Estimated by a model fitted to DFT

Compound, Functional, Remark, W_sep [J m⁻²]
film of BaNb7O9(001) on Fe3Al(100), ML-r²SCAN+rVV10, -, 2.8
film of Pt(100) on cubic CuI(100), ML-r²SCAN+rVV10, this method failed a lab check: work of separation, 1.4
film of P2O5(100) on polar orthorhombic ZrO2(100), ML-r²SCAN+rVV10, -, 0.9
film of NaInS2(10-14) on Rb2S3(110), ML-r²SCAN+rVV10, -, 0.3